## orthorhombic Ca6Ga6Ag14Au [Ibam, No. 72]
ML-r2SCAN results
rigidity modulus: 20.1 GPa

## monoclinic Al8Ga8Pd7SeS32 [C2/c, No. 15]
ML-r²SCAN+rVV10 results
rigidity modulus: 31.0 GPa

## Li3YN2 [Ia-3]
ML-r2SCAN results
rigidity modulus: 54 GPa

## monoclinic Mn4NpO5 [C2/m, No. 12]
ML-r²SCAN+U results
rigidity modulus: 51 GPa

## orthorhombic CaAu3Sn2 [Pnma, No. 62]
ML-PBEsol results
rigidity modulus: 21.5 GPa

## tetragonal Mn2Ir [I41/amd, No. 141]
ML-PBEsol results
rigidity modulus: 143 GPa

## La2MgPd3Pt4 [Immm]
ML-r2SCAN results
rigidity modulus: 40.6 GPa

## orthorhombic Y4Li2F [Imma, No. 74]
ML-r2SCAN results
rigidity modulus: 19.3 GPa

## monoclinic Si2O3Te [P21, No. 4]
ML-r2SCAN results
rigidity modulus: 22.8 GPa

## Rh4Ir2Pt3 [C2/m]
ML-r2SCAN results
rigidity modulus: 150 GPa

## orthorhombic Mo2NiPd6 [Fmmm, No. 69]
ML-r2SCAN results
rigidity modulus: 85 GPa

## Ba2GeO4 [I4/mmm]
ML-PBEsol results
rigidity modulus: 53 GPa